Machine-learning estimates, not calculations

{"formula": "HfO2", "sg": "P21/c", "case": "C migration by the interstitial mechanism, monoclinic, charge 0", "xc": "ML-DFT (r2SCAN)", "migration barrier [eV]": 2.28}
{"formula": "cubic yttrium oxide", "case": "nearest-neighbor Mg_Y–As_Y pair", "xc": "surrogate hybrid DFT (HSE06)", "binding energy of the complex (Fermi level at the conduction band minimum, > 0 is attractive) [eV]": -0.67}
{"formula": "corundum (alumina)", "case": "nearest-neighbor Sc_Al–As_Al pair", "xc": "surrogate hybrid DFT (HSE06)", "remark": "shallow levels aren't counted", "(3-/4-) thermodynamic transition level above the valence band edge [eV]": 8}
{"formula": "Si2N2O", "sg": "Cmc21", "case": "Te on O's site next to a vacancy of O", "xc": "ML-predicted hybrid DFT (HSE06)", "binding energy of the complex ((Te_O-V_O)^•• from Te_O^× + V_O^••, > 0 is attractive) [eV]": 0.89}
{"formula": "diamond (carbon)", "case": "nearest-neighbor K_i–As_C pair", "xc": "surrogate hybrid DFT (HSE06)", "binding energy of the complex (neutral defects, > 0 is attractive) [eV]": 1.38}
{"formula": "InGaZnO4", "sg": "P2/m", "case": "Sc on Ga's site next to Sr on In's site, an ordered alloy", "xc": "ML-predicted hybrid DFT (HSE06)", "remark": "shallow levels aren't counted", "(0/1-) thermodynamic transition level above the valence band edge [eV]": 0.46}
{"formula": "rutile germanium dioxide", "case": "Te_i migration, charge state -2", "xc": "ML-hybrid DFT (HSE06)", "migration barrier [eV]": 1.03}
{"formula": "cubic aluminum arsenide", "case": "nearest-neighbor V_As–Mg_Al pair", "xc": "estimated hybrid DFT (HSE06)", "binding energy of the complex (neutral defects, > 0 is attractive) [eV]": 2.49}